Within ML-r2SCAN+rVV10, a-BaO-TiO$_2$-Nb$_2$O$_5$ (20.9 mol% TiO$_2$ and 9.9 mol% Nb$_2$O$_5$, balance BaO) (remark: a learned potential made the glass) is found to have a mass density ρ$_m$ of 5.02 g/cm³. amorphous In50Ag50 was studied in ML-r2SCAN+rVV10 (remark: a learned potential made the glass), where its mass density ρ$_m$ equals 7.39 g/cm³. Within ML-r2SCAN+rVV10, a-SiO$_2$-Bi$_2$O$_3$-HfO$_2$ (23.5 mol% Bi$_2$O$_3$ and 21 mol% HfO$_2$, balance SiO$_2$) (remark: a learned potential made the glass) is found to have a mass density ρ$_m$ of 6.10 g/cm³. amorphous B63Ti24Si13 oxide was studied in ML-r2SCAN+rVV10 (remark: a learned potential made the glass), where its mass density ρ$_m$ equals 2.38 g/cm³. Within ML-r2SCAN+rVV10, amorphous SnO$_2$/MgO-doped ZnO (9 mol% SnO$_2$ and 7 mol% MgO) (remark: a learned potential made the glass) is found to have a mass density ρ$_m$ of 5.55 g/cm³. amorphous Al61Fe20Ti19 oxide was studied in ML-r2SCAN+rVV10 (remark: a learned potential made the glass), where its mass density ρ$_m$ equals 3.70 g/cm³. Within ML-r2SCAN+rVV10, a-As$_{45}$Y$_{44}$Se$_{11}$ (remark: a learned potential made the glass) is found to have a mass density ρ$_m$ of 5.26 g/cm³. Within ML-r2SCAN+rVV10, amorphous Nb76Bi24 oxide (remark: a learned potential made the glass) is found to have a mass density ρ$_m$ of 5.30 g/cm³. amorphous Fe42B30Ge18C10 was studied in ML-DFT (r2SCAN) (remark: a learned potential made the glass), where its mass density ρ$_m$ equals 6.49 g/cm³. Within ML-r2SCAN+rVV10, amorphous Ge21Sn17S62 (remark: a learned potential made the glass) is found to have a mass density ρ$_m$ of 3.46 g/cm³. Within ML-r2SCAN+rVV10, a-Te$_{62}$As$_{25}$Lu$_{13}$ (remark: a learned potential made the glass) is found to have a mass density ρ$_m$ of 5.81 g/cm³. Within ML-r2SCAN+rVV10, a-As$_{51}$Se$_{36}$Ge$_{13}$ (remark: a learned potential made the glass) is found to have a mass density ρ$_m$ of 4.53 g/cm³. Within ML-r2SCAN+rVV10, a-In$_2$O$_3$-SiO$_2$-Ga$_2$O$_3$ (33.3 mol% SiO$_2$ and 8.3 mol% Ga$_2$O$_3$, balance In$_2$O$_3$) (remark: a learned potential made the glass) is found to have a mass density ρ$_m$ of 5.85 g/cm³. amorphous Ta45Si44Ti11 oxide was studied in ML-r2SCAN+rVV10 (remark: a learned potential made the glass), where its mass density ρ$_m$ equals 4.84 g/cm³. amorphous Ni74Lu26 oxynitride with 8% N was studied in ML-r2SCAN+rVV10 (remark: a learned potential made the glass), where its mass density ρ$_m$ equals 7.38 g/cm³. Within ML-r2SCAN+rVV10, a-Se$_{62}$Sb$_{18}$As$_{15}$Ge$_5$ (remark: a learned potential made the glass) is found to have a mass density ρ$_m$ of 4.74 g/cm³. Within ML-r2SCAN+rVV10, a-SiO$_2$-P$_2$O$_5$-ZrO$_2$ (27.4 mol% ZrO$_2$ and 14.3 mol% P$_2$O$_5$, balance SiO$_2$) (remark: a learned potential made the glass) is found to have a mass density ρ$_m$ of 2.91 g/cm³. amorphous Nb59W22La19 oxynitride with 8% N was studied in ML-r2SCAN+rVV10 (remark: a learned potential made the glass), where its mass density ρ$_m$ equals 5.22 g/cm³. Within ML-DFT (r2SCAN), amorphous Ni64Y18Ta4La14 (remark: a learned potential made the glass) is found to have a mass density ρ$_m$ of 7.66 g/cm³. a-Ta$_2$O$_5$-TiO$_2$-BaO (32.5 mol% Ta$_2$O$_5$ and 30.5 mol% BaO, balance TiO$_2$) was studied in ML-r2SCAN+rVV10 (remark: a learned potential made the glass), where its mass density ρ$_m$ equals 6.31 g/cm³. a-P$_2$O$_5$-In$_2$O$_3$ (43 mol% In$_2$O$_3$, balance P$_2$O$_5$) was studied in ML-r2SCAN+rVV10 (remark: a learned potential made the glass), where its mass density ρ$_m$ equals 4.19 g/cm³. amorphous Sb29Si53Se18 was studied in ML-r2SCAN+rVV10 (remark: a learned potential made the glass), where its mass density ρ$_m$ equals 4.16 g/cm³. Within ML-DFT (r2SCAN), amorphous Fe66Co22B8W4 (remark: a learned potential made the glass) is found to have a mass density ρ$_m$ of 8.45 g/cm³. a-Si$_{0.45}$Hf$_{0.37}$Al$_{0.18}$O$_{0.76}$N$_{0.76}$ was studied in ML-r2SCAN+rVV10 (remark: a learned potential made the glass), where its mass density ρ$_m$ equals 5.80 g/cm³.